Output of a DFT surrogate (not calculations):

the Ag₂SnTe₂S(110) surface in Cmc2₁ (from the bulk band edges) was studied in ML-DFT-HSE06, where its ionization energy equals 5.47 eV. The (001) surface of Sr2GeSe4 in P21/m (from the bulk band edges) was studied in ML-r2SCAN+rVV10, where its ionization energy equals 4.17 eV.